Estimates from a network trained on simulations.

orthorhombic Pt2Ge3(100)/fcc Cu(111) interface | ML-r2SCAN+rVV10 | shortest distance across the interface: 2.34 Å
Ga2 Hg1 Se1 (space group P4/mmm) | ML-r2SCAN+rVV10 | density of states at the Fermi energy including spin-orbit interaction: 0.267 per eV per atom